ML-r²SCAN+rVV10 gives Bi(0001) on C-ended MoC(0001) (tungsten carbide structure) (remark: this method failed a lab check) a W_sep of 1.63 J/m^2. ML-r²SCAN+rVV10 gives a film of K(110) on Ti-terminated Ti₅Si₃(0001) (Mn5Si3 type) (remark: this method failed a lab check) a W_sep of 0.84 J/m^2. ML-r²SCAN+rVV10 gives a film of Re(0001) on B-terminated HfB₂(0001) (aluminium diboride type) (remark: this method failed a lab check) a W_sep of 5.61 J/m^2. ML-r²SCAN+rVV10 predicts that a film of RuAl(110) on N-terminated Ta₂N(0001) (ε-Fe2N type) (remark: this method failed a lab check) has a W_sep of 2.88 J/m^2.